crystal	symmetry	case	functional	specific surface energy [J m-2]
S4Tl3V	Pnma	(021) face	ML-r²SCAN+rVV10	0.28